Estimated by a model fitted to DFT

compound  method  remark  work of separation [J m⁻²]
P4/nmm LaSF(001) deposited on Pbca PdSe2(001)  ML-predicted r²SCAN+rVV10  -  0.6
Fm-3m Au(111) deposited on Fd-3m TiW(110) [bcc (110)]  ML-predicted r²SCAN+rVV10  -  4
Fm-3m ScB12(100) deposited on Fd-3m YRh2(100)  ML-predicted r²SCAN+rVV10  -  4.4
Cmcm InBr(010) deposited on R-3m Sr3P2O8(0001)  ML-predicted r²SCAN+rVV10  -  0.4
I4/mcm Hf2Ge(101) on I41/amd HfSiO4(110)  ML-predicted r²SCAN+rVV10  this method failed a lab check: work of separation  1.2
P4/mbm V3B2(100) deposited on F-43m SiC(110)  ML-predicted r²SCAN+rVV10  this method failed a lab check: work of separation  4.1
P4/mmm MnPt(101) deposited on I4/mmm TiAl3(101)  ML-predicted r²SCAN+rVV10  -  3.5
C2/m NbSb2(10-1) deposited on P-6m2 GaSe(0001)  ML-predicted r²SCAN+rVV10  this method failed a lab check: work of separation  0.3
interface between Ni(001) and Ti-ended Ti2SC(0001) (211 MAX type)  ML-predicted r²SCAN+rVV10  this method has passed no lab check, and failed one on pairs that react  5.1
Im-3m Cs(110) deposited on Im-3m Ta(100)  ML-predicted r²SCAN+rVV10  -  0.7
Im-3m Fe(100) deposited on C2/m Ni3Sn4(001)  ML-predicted r²SCAN+rVV10  -  3.8
Fm-3m NbN(100) deposited on Cmcm ScGe(111)  ML-predicted r²SCAN+rVV10  -  1.4
Fm-3m ThSe(100) deposited on P6_3/mmc Co(10-10)  ML-predicted r²SCAN+rVV10  -  3.2
P2_1/c Co2Al9(001) deposited on I-42m Cu2CdSnTe4(001)  ML-predicted r²SCAN+rVV10  this method failed a lab check: work of separation  1.3
Pm-3m VRh3(100) deposited on Im-3m Ta(110)  ML-predicted r²SCAN+rVV10  -  5.9
interface between Mg(0001) and NbN(001) (rock salt type)  ML-predicted r²SCAN+rVV10  this method has passed no lab check, and failed one on pairs that react  1.4
P2_1/m HfTe3(001) deposited on P-3m1 Co2AlSi2(01-11)  ML-predicted r²SCAN+rVV10  -  0.9
Pmmn Cu3Sn(001) on Pnma PdGe(101)  ML-predicted r²SCAN+rVV10  -  1.9
Pm-3m VRh3(111) deposited on R3m InSe(0001)  ML-predicted r²SCAN+rVV10  this method failed a lab check: work of separation  1.3
P2_1/m Nb2Se3(10-1) deposited on Fd-3m YNi2(100)  ML-predicted r²SCAN+rVV10  -  1.8
P6_3/mmc Be(0001) deposited on Fm-3m CoSi2(111)  ML-predicted r²SCAN+rVV10  -  2.8
Pm-3m RbCaF3(110) deposited on R-3m RbHoO2(0001)  ML-predicted r²SCAN+rVV10  -  0.2
Pm-3m ScPt3(110) on Fm-3m Pd(111)  ML-predicted r²SCAN+rVV10  -  3.7
P4/mmm NbIr(100) on I-4 ZnIn2Se4(100)  ML-predicted r²SCAN+rVV10  this method failed a lab check: work of separation  2.1
Fm-3m Cu(110) deposited on P-6m2 NbN(10-10)  ML-predicted r²SCAN+rVV10  -  2.2
Pa-3 PdSb2(110) deposited on Im-3m V(110)  ML-predicted r²SCAN+rVV10  -  3.3
P6_3/mmc Ho(0001) deposited on Pm-3m VTc(100)  ML-predicted r²SCAN+rVV10  -  4.2
P4/mmm TiAl(001) on I41/amd Sn(110)  ML-predicted r²SCAN+rVV10  -  3.2
P6_3/mmc NiSb(10-11) deposited on P4/mmm CoPt(100)  ML-predicted r²SCAN+rVV10  -  3.7
I4/mcm Ta2Si(112) deposited on R-3m LiPb(11-20)  ML-predicted r²SCAN+rVV10  -  2.1
P63/mmc Sr(0001) on Fm-3m Pd(100)  ML-predicted r²SCAN+rVV10  -  3
Fm-3m Ac(110) deposited on Fm-3m Cu(111)  ML-predicted r²SCAN+rVV10  -  2.2